# Machine-learning estimates for known or invented materials

## Li2AsO5 [Pnnm], (110) slab
ML-r2SCAN meta-GGA results
ionization potential (IP): 7.04 eV

## Cs3KNaLi3Si8 [P21/c], (110) slab
ML-r2SCAN+rVV10 results
ionization potential (IP): 2.55 eV

## RaNb2O6 [C2221], (110) slab
ML-r2SCAN meta-GGA results
ionization potential (IP): 6.14 eV

## BaPb(BO3)2 [R-3], (11-20) slab
ML-r2SCAN meta-GGA results
ionization potential (IP): 6.25 eV